These calculated values have been blurred a little, so none is exact.

Within approximate HSE06 hybrid DFT, the energy of the highest-lying transition state in which the impurity atom moves for V_Zn-mediated Sn_Zn diffusion in zinc oxide (neutral charge state) comes to 1.65 eV.
Approximate r2SCAN meta-GGA | V_Ge-mediated Sb_Ge diffusion in germanium (2- charge state, unpaired electrons: 1) (remark: At the lowest form or the saddle a carrier is only weakly bound, and spreads over much of the supercell; The program warned of excitonic_instability at the lowest form or on the highest hop, so an electronic state may not be the lowest) | energy of the highest-lying transition state in which the impurity atom moves | 0.2 eV
Within the approximate HSE06 hybrid DFT approximation, the energy of the highest-lying transition state in which the impurity atom moves for V_O-mediated N_O diffusion in bixbyite scandium oxide (Ia-3, no. 206, 1+ charge state) takes the value about 1.48 eV.
Within approximate HSE06 hybrid DFT, the energy of the highest-lying transition state in which the impurity atom moves for Sn migration by the vacancy mechanism in C (Fd-3m, diamond-cubic, on C's site, paired with a vacancy of C, charge -2) (remark: r2SCAN's barrier changed by -0.90 eV from the smaller supercell to the larger, so it may not be converged in the cell's size) comes to 10.7 eV.
Entry for V_O-mediated C_O diffusion in tetragonal tin monoxide (P4/nmm, no. 129, neutral charge state): approximate r2SCAN meta-GGA energy of the highest-lying transition state in which the impurity atom moves = 1.3 eV.
The energy of the highest-lying transition state in which the impurity atom moves that approximate HSE06 hybrid DFT assigns to V_N-mediated O_N diffusion in gallium nitride (2+ charge state) (remark: The guest and the vacancy have formal charges of one sign, so they may repel, and be kept together only by the definition) is about 4.33 eV.
System: Ge migration by the vacancy mechanism in Ir (Fm-3m, fcc, on Ir's site, paired with a vacancy of Ir); functional: approximate r2SCAN meta-GGA; energy of the highest-lying transition state in which the impurity atom moves: 0.10 eV.
The approximate r2SCAN meta-GGA value of the energy of the highest-lying transition state in which the impurity atom moves for V_O-mediated Cl_O diffusion in rutile titanium dioxide (P4₂/mnm, no. 136, 3+ charge state) is about 0.09 eV.
As for V_S-mediated Se_S diffusion in bulk 2H-molybdenum disulfide (P6₃/mmc, no. 194, neutral charge state) (remark: At the highest saddle the closed shell isn't the lowest electronic state; If the spin changes on the way, to 2 unpaired electrons, the barrier in r2SCAN could be as low as 2.49 eV; If the spin changes on the way, to 2 unpaired electrons, the barrier in HSE06 could be as low as 2.41 eV), the energy of the highest-lying transition state in which the impurity atom moves with approximate HSE06 hybrid DFT comes out at 2.64 eV.
Our approximate r2SCAN meta-GGA estimate of the energy of the highest-lying transition state in which the impurity atom moves for V_Zr-mediated Pt_Zr diffusion in rock-salt zirconium nitride (Fm-3m, no. 225) is 3.76 eV.
Entry for Sn migration by the vacancy mechanism in ZrO2 (P21/c, monoclinic, on Zr's site, paired with a vacancy of Zr, charge -4): approximate HSE06 hybrid DFT energy of the highest-lying transition state in which the impurity atom moves = 2.3 eV.
The predicted energy of the highest-lying transition state in which the impurity atom moves for V_O-mediated C_O diffusion in wurtzite beryllium oxide (P6₃mc, no. 186, neutral charge state), using approximate r2SCAN meta-GGA, is 1.36 eV.
Next is V_Si-mediated As_Si diffusion in 4H-silicon carbide (P6₃mc, no. 186, 2- charge state, unpaired electrons: 1), where approximate r2SCAN meta-GGA puts the energy of the highest-lying transition state in which the impurity atom moves at 1.93 eV.
